These calculated values have been blurred a little, so none is exact

Q: What does approximate HSE06 give for the first-neighbour pair formed by one S atom in place of a host N atom and an extra N atom between lattice sites in wurtzite GaN?
A: The binding energy for S_N(+1) + N_i(0) → S_N–N_i(+1) is -0.77 eV.

Task: estimate the approximate HSE06 result for the La_Hf-Ta_Hf pair in ferroelectric orthorhombic HfO2 (remark: the host may rearrange around La_Hf–Ta_Hf(+2); the host may rearrange around La_Hf(+1)).
Answer: pair binding energy at total charge +2 0.16 eV

Q: What does approximate HSE06 give for the C_Si substitutional defect paired with an empty Si lattice site at nearest-neighbour distance in 3C-SiC (remark: C_Si–v_Si(+1) can rearrange into a lower defect; C_Si–v_Si can rearrange into a lower defect; v_Si(+1) can rearrange into a lower defect; v_Si can rearrange into a lower defect)?
A: The binding energy with the Fermi level at the valence band's top is 1.02 eV.

Q: What does approximate HSE06 give for the 1NN complex of Ta on the Mo sublattice with one H atom in an interstitial position in bulk 2H-MoS2?
A: The binding energy with pair and constituents neutral is 1.81 eV.